Estimated by a model fitted to DFT

Task: estimate the estimated r²SCAN+rVV10 result for cubic CdS(100)/cubic SrO(100).
Answer: interface separation energy 0.83 J m⁻²

Task: estimate the estimated r²SCAN+rVV10 result for I4/mmm TiH2(112) on Fm-3m BaSe(100) (remark: this method failed a lab check: work of separation).
Answer: interface separation energy 1.05 J m⁻²

Task: estimate the estimated r²SCAN+rVV10 result for Ta-terminated tungsten carbide-type TaN(10−11) with a Ba(110) overlayer (remark: this method has passed no lab check, and failed one on pairs that react).
Answer: work of interfacial separation per unit area 1.97 J m⁻²

Q: What does estimated r²SCAN+rVV10 give for cubic HoTe(100)/hexagonal BaAg5(0001)?
A: The interface separation energy is 1.26 J m⁻².

Task: estimate the estimated r²SCAN+rVV10 result for hexagonal MnAs(10-10)/cubic Co3O4(100) (remark: this method failed a lab check: work of separation).
Answer: interface separation energy 2.36 J m⁻²

Q: What does estimated r²SCAN+rVV10 give for tetragonal MnAl(001)/orthorhombic SrHfO3(101) (remark: this method failed a lab check: work of separation)?
A: The interface separation energy is 1.73 J m⁻².

Task: estimate the estimated r²SCAN+rVV10 result for antifluorite Ir2P(110)/cubic CaS(100) (remark: this method failed a lab check: work of separation).
Answer: interface separation energy 1.05 J m⁻²

Q: What does estimated r²SCAN+rVV10 give for Im-3m V(110) on P63/mmc BN(0001) (remark: this method failed a lab check: work of separation)?
A: The interface separation energy is 0.75 J m⁻².